1. monoclinic CaMg$_{3}$ZnTe$_{5}$ (calcium magnesium zinc telluride) (space group P2$_{1}$): ML-r²SCAN+rVV10 predicted band-gap energy 2.75 eV
2. I-42d ZnGeAs2(110) on P63/mmc WSe2(0001), fit 2: ML-r²SCAN+rVV10 with HSE06 band edges valence band discontinuity ΔE$_{v}$ (positive if higher in ZnGeAs$_{2}$) -0.01 eV
3. petzite Ag3AuTe2, Au vacancy defect (Vac_Au), in the growth that favours it most: ML-r²SCAN with HSE06 band edges (remark: further charges may be stable) E$_{form}$ (E$_{F}$ at midgap) 0.24 eV
4. interface of Hg$_{0.6875}$Mg$_{0.3125}$Te with Hg$_{0.5}$Cd$_{0.5}$Te grown on CdTe(001): ML-HSE06 + SOC (remark: this method failed a lab check) valence band discontinuity ΔE$_{v}$ (positive if higher in Hg$_{0.6875}$Mg$_{0.3125}$Te) -0.09 eV
5. tetragonal intermetallic TiNiPdZn (space group I-4m2): ML-r²SCAN, quasi-harmonic to first order mean linear thermal expansion coefficient at 300 K from r2SCAN 11.4 10⁻⁶/K
6. MgAg on top of SiGe(100): ML-r2SCAN meta-GGA γ$_{int}$ 0.72 J m-2
7. tetragonal intermetallic Mn$_{7}$Ag$_{9}$ (space group I4/mmm), (101)-oriented surface: ML-r2SCAN meta-GGA E$_{vac}$ − E$_{F}$ 4.01 eV
8. interface of In$_{0.25}$Ga$_{0.75}$N with magnesium oxide grown on Al$_{0.5}$Ga$_{0.5}$N(0001): ML-HSE06 + SOC (remark: this method failed a lab check) valence band discontinuity ΔE$_{v}$ (positive if higher in In$_{0.25}$Ga$_{0.75}$N) 1.13 eV
9. tetragonal Ca$_{4}$Y$_{4}$ZnFeAg (space group I-4m2): ML-r2SCAN meta-GGA K$_{0}$ 34.1 GPa
10. a-As$_{38}$S$_{30}$Te$_{32}$: ML-r²SCAN+rVV10 (remark: a learned potential made the glass) formation energy per atom 0.03 eV per atom
11. monoclinic ScSbSe$_{3}$ (space group C2/c): ML-r²SCAN+rVV10 (remark: without LO-TO splitting) highest-frequency Γ mode without LO–TO splitting 265 cm⁻¹
12. La7Al6Ga2Rh5 (space group Imm2), (011) surface: ML-DFT (PBEsol) surface formation energy 1.12 J m-2
13. tetragonal intermetallic La$_{2}$RhCu$_{8}$ (space group P4/mmm), neutral rhodium vacancy ($\mathrm{V_{Rh}}$), Rh-rich: ML-r2SCAN meta-GGA formation energy E$_{f}$ 1.23 eV
14. orthorhombic MgTaO$_{3}$ (magnesium tantalum oxide) (space group Pnma): ML-r²SCAN+U, with HSE06's ε∞ static dielectric constant κ 24.1
15. monoclinic Sr$_{3}$Al$_{2}$As$_{4}$ (strontium aluminum arsenide) (space group C2/c): ML-r²SCANh (remark: without LO-TO splitting) highest-frequency Γ mode without LO–TO splitting 355 cm⁻¹
16. Ta$_{2}$AlC(0001) [P6$_{3}$/mmc] on barium orthostannate (001) [I4/mmm]: ML-r²SCAN+rVV10 with HSE06 band edges (remark: this method failed a lab check) n-type Schottky barrier 0.41 eV
17. Fm-3m TiC(100) on Fd-3m Ge(111): ML-r²SCAN+rVV10 (remark: this method failed a lab check) work of separation per unit area 1.65 J m-2
18. interface of In$_{0.125}$Ga$_{0.875}$As with GaAs$_{0.6875}$P$_{0.3125}$ grown on In$_{0.4375}$Al$_{0.5625}$P(001): ML-HSE06 + SOC (remark: this method failed a lab check) conduction band discontinuity ΔE$_{c}$ (positive if higher in GaAs$_{0.6875}$P$_{0.3125}$) 0.32 eV
19. Fe(110) on TeO2(101) (paratellurite structure): ML-r²SCAN+rVV10 with HSE06 band edges n-type Schottky barrier 1.82 eV
20. hexagonal Ba$_{5}$As$_{3}$O$_{12}$F (space group P6$_{3}$/m), neutral oxygen vacancy ($\mathrm{V_{O}}$), O-rich: ML-r²SCAN+U formation energy E$_{f}$ 2.94 eV
21. rhombohedral bismuth (Bi) (space group R-3m), dilute Zr dopant: ML-r²SCAN+rVV10 solution energy relative to the elemental solute 0.82 eV
22. a-Ca$_{0.67}$W$_{0.21}$Sn$_{0.12}$O$_{1.54}$: ML-r²SCAN+rVV10 (remark: a learned potential made the glass) formation energy per atom -2.79 eV per atom
23. InPS$_{4}$(100) [I-4] grown on tin monosulfide (100) [Pnma]: ML-r²SCAN+rVV10 (remark: this method failed a lab check) work of separation per unit area 0.21 J m-2
24. C5H5ClN2 (space group P21/c), (10-1) surface: ML-r²SCAN+rVV10 surface formation energy 0.13 J m-2